Crystal, Symmetry, Case, Functional, Remark, Result
NbPdPt₆, "Fmmm, orthorhombic", -, ML-r²SCAN, -, predicted band gap 0.00 eV
AgCr₅S₈, "Cm, monoclinic", -, ML-r²SCAN, -, electron effective mass 2.44 electron masses
MgGa₂SiN₄, "I4̄2m, tetragonal", vacant N site (Va_{N}), ML-DD-RSH-CAM, further charges may be stable, transition level above valence band (0/-1) 4.39 eV
Ti(0001) on BeAl2O4(101) (olivine structure), -, -, ML-r2SCAN+rVV10 with HSE06 band edges, -, electron barrier 3.66 eV